Estimates for ideal, clean interfaces

formula & theory & remark & ideal work of separation [J m-2] \\
\hline
P63/mmc NiAs(10-10) on P4/mcc TaTe4(100) & ML-estimated r²SCAN+rVV10 & - & 0.39 \\
Pt$_{2}$Te$_{3}$(0001) on top of Nb$_{5}$Se$_{4}$(100) & ML-estimated r²SCAN+rVV10 & - & 0.24 \\
Os(0001) on top of TmAu(111) & ML-estimated r²SCAN+rVV10 & - & 3.49 \\
Nb$_{5}$B$_{6}$(010) on top of Na$_{2}$PtO$_{2}$(010) & ML-estimated r²SCAN+rVV10 & this method failed a lab check: work of separation & 2.66 \\
Ag$_{3}$Sn(100) on top of SrP(10$\bar{1}$0) & ML-estimated r²SCAN+rVV10 & this method failed a lab check: work of separation & 1.27 \\
Sc$_{5}$Si$_{3}$(0001) on top of Li$_{2}$S(111) & ML-estimated r²SCAN+rVV10 & this method failed a lab check: work of separation & 0.97 \\
CoO(100) on top of SiSe$_{2}$(110) & ML-estimated r²SCAN+rVV10 & - & 0.45 \\
CaF$_{2}$(110) on top of NaF(100) & ML-estimated r²SCAN+rVV10 & - & 0.55 \\
ZrO$_{2}$(111) (baddeleyite type) covered by Fe(110) & ML-estimated r²SCAN+rVV10 & this method failed a lab check: a work of adhesion's change between two substrates & 1.51 \\
Fm-3m NaCl(110) on R-3m LiRhO2(10-14) & ML-estimated r²SCAN+rVV10 & - & 0.86 \\
Pm-3m FeNi3(100) on Pmmn TaNi3(001) & ML-estimated r²SCAN+rVV10 & - & 4.49 \\
InTe(111) on top of Pd$_{4}$Se(001) & ML-estimated r²SCAN+rVV10 & - & 2.6 \\
TiAl$_{3}$(101) on top of TaTe$_{2}$(20$\bar{1}$) & ML-estimated r²SCAN+rVV10 & - & 1.25 \\
V$_{6}$C$_{5}$(0001) on top of Li(111) & ML-estimated r²SCAN+rVV10 & - & 2.88 \\
scheelite-type BaWO$_{4}$(101) covered by Al$_{3}$Sc(111) & ML-estimated r²SCAN+rVV10 & this method failed a lab check: a work of adhesion's change between two substrates & 0.62 \\
Fm-3m KH(110) on Pm-3m BaSnO3(110) & ML-estimated r²SCAN+rVV10 & - & 1.1 \\